At the ML-DFT-r2SCAN level, Ta5BeRu4 (P4/mmm, no. 123) (remark: probably metallic, and in good metals electrons carry most of the heat) shows a κ_ph,min of 0.93 W/mK.